Estimates from a network trained on simulations for real and hypothetical materials (not simulated directly):

ML-DFT-r2SCAN run on tetragonal ScZrAu4 in P4/mmm finished: shear modulus = 53 GPa